Surrogate-model predictions

crystal; space group; system; theory; remark; result
monoclinic hafnium dioxide; #14; Mn_Hf-Hᵢ pair; ML-HSE06; shallow levels aren't counted; (-/2-) CTL above the VBM 4.47 eV
ordered Hf₀.₅Zr₀.₅O₂; #7; Lu_Zr-Si_Zr pair, ordered alloy structure; ML-estimated HSE06; shallow levels aren't counted; (+/0) CTL above the VBM 0.64 eV